{"compound": "Ca₅PoSe₄", "space_group": "I4/m, No. 87", "method": "ML-r²SCAN+rVV10", "hole effective mass [mₑ]": 0.68}
{"compound": "amorphous Si89Zr11 oxynitride with 19% N", "method": "ML-r2SCAN meta-GGA", "remark": "a learned potential made the glass", "zero-frequency dielectric constant": 5.63}